Surrogate-model predictions

We ran ML-predicted r2SCAN+rVV10 on BeO(11-20) on top of BeF2(10-11) and found that its separation work is 0.66 J/m².

When cubic PbTiO3(100) on top of Bi2In4S9(100) is calculated with ML-predicted r2SCAN+rVV10, the separation work is 0.49 J/m².

When PbI2(0001) on top of PrScO3(001) is calculated with ML-predicted r2SCAN+rVV10, the separation work is 0.43 J/m².

We ran ML-predicted r2SCAN+rVV10 on PtSn2(111) on top of CoPt(100) and found that its separation work is 2.5 J/m².

We ran ML-predicted r2SCAN+rVV10 on Ti(10-11) on top of 4H SiC(0001)A (remark: this method failed a lab check: work of separation) and found that its separation work is 6.72 J/m².

We ran ML-predicted r2SCAN+rVV10 on Cmcm Hf3AlN(001) on I4/mmm Dy2O2Te(101) (remark: this method failed a lab check: work of separation) and found that its separation work is 1.94 J/m².

When Au(111) on top of SrS2(112) is calculated with ML-predicted r2SCAN+rVV10 (remark: this method failed a lab check: work of separation), the separation work is 1 J/m².

When SmRh(110) on top of NbAs(103) is calculated with ML-predicted r2SCAN+rVV10, the separation work is 2.48 J/m².

We ran ML-predicted r2SCAN+rVV10 on Be(0001) on top of PtCoO2(0001) and found that its separation work is 6.37 J/m².

We ran ML-predicted r2SCAN+rVV10 on I4/m Nb5Te4(110) on I4/mcm Ni2B(110) and found that its separation work is 2.12 J/m².

When Pnma Co2Si(001) on Cmcm YGe(001) is calculated with ML-predicted r2SCAN+rVV10, the separation work is 2.6 J/m².

When P21/c MoO2(10-1) on P3121 GaPO4(0001) is calculated with ML-predicted r2SCAN+rVV10 (remark: this method failed a lab check: work of separation), the separation work is 1.51 J/m².

When Fm-3m PrH2(111) on P42/mnm Ti2N(110) is calculated with ML-predicted r2SCAN+rVV10, the separation work is 2.11 J/m².

We ran ML-predicted r2SCAN+rVV10 on ZrRh3(100) on top of Cu3TaSe4(110) (remark: this method failed a lab check: work of separation) and found that its separation work is 2.24 J/m².

We ran ML-predicted r2SCAN+rVV10 on Zn3Mo2O9(001) on top of RbTmS2(0001) and found that its separation work is 0.5 J/m².

When P4mm BaTiO3(100) on R-3m KHoS2(0001) is calculated with ML-predicted r2SCAN+rVV10, the separation work is 0.58 J/m².

We ran ML-predicted r2SCAN+rVV10 on WSi2(101) on top of TbPO4(100) (remark: this method failed a lab check: work of separation) and found that its separation work is 0.88 J/m².

When P63/mmc Ho(10-10) on P6/mmm LaCu2(10-11) is calculated with ML-predicted r2SCAN+rVV10, the separation work is 2.39 J/m².

When I4/mmm MoSi2(101) on Pnma Sr2Si(010) is calculated with ML-predicted r2SCAN+rVV10 (remark: this method failed a lab check: work of separation), the separation work is 2.13 J/m².

We ran ML-predicted r2SCAN+rVV10 on Mo2N(101) on top of Co2Al9(001) and found that its separation work is 4.61 J/m².

When VH2(110) on top of Mo2C(010) is calculated with ML-predicted r2SCAN+rVV10, the separation work is 4.08 J/m².

When P-3m1 PdTe2(0001) on Cmcm VB(010) is calculated with ML-predicted r2SCAN+rVV10, the separation work is 2.8 J/m².

We ran ML-predicted r2SCAN+rVV10 on Ac(111) on top of Na(100) and found that its separation work is 0.71 J/m².

We ran ML-predicted r2SCAN+rVV10 on Zr5Ge3(10-10) on top of BaZnF4(010) (remark: this method failed a lab check: work of separation) and found that its separation work is 1.1 J/m².

When Ti(0001) on top of Ru2Si(010) is calculated with ML-predicted r2SCAN+rVV10, the separation work is 5.51 J/m².

We ran ML-predicted r2SCAN+rVV10 on ZrMo2(100) on top of NbP(001) and found that its separation work is 4.74 J/m².

When GaSb(110) on top of SiGe(110) is calculated with ML-predicted r2SCAN+rVV10, the separation work is 1.45 J/m².

When Ti(0001) on Li2O(111) is calculated with ML-predicted r2SCAN+rVV10 (remark: this method failed a lab check: a work of adhesion's change between two substrates), the ideal work of separation (W_sep) is 1.07 J/m².

We ran ML-predicted r2SCAN+rVV10 on YP(100) on top of LaOF(100) (remark: this method failed a lab check: work of separation) and found that its separation work is 1.22 J/m².

When V3Sb(111) on top of WSe2(0001) is calculated with ML-predicted r2SCAN+rVV10 (remark: this method failed a lab check: work of separation), the separation work is 1.17 J/m².

We ran ML-predicted r2SCAN+rVV10 on CuAu(101) on top of YPO4(100) (remark: this method failed a lab check: work of separation) and found that its separation work is 0.72 J/m².

When Pm-3m Cu3Au(111) on Fm-3m CaTe(100) is calculated with ML-predicted r2SCAN+rVV10 (remark: this method failed a lab check: work of separation), the separation work is 1.02 J/m².